Estimates, from a fitted model

Table. ML-estimated energy of formation [eV/atom].
praseodymium diphosphide | -1.21
ORu | -0.73
Li25Sb9 (P-3) | -0.70
Fe1.07Mo0.75Se0.25 | -0.11
cerium tetrabromide | -1.88
cesium dibromoiodide | -1.17
Cs6Pd3Se8 | -0.93
Mn4Sn11 | -0.06
BaLa2Cl8 | -2.82
vanadium pentachloride | -1.08
Zr2FePdS7 | -1.19
TePt2 | -0.18
Ni2SnO4 | -1.56
Cl4Ge6O2 (P2_1/c, #14) | -0.88
SbPt2 | -0.36
cobalt(III) chloride (R-3, #148) | -0.86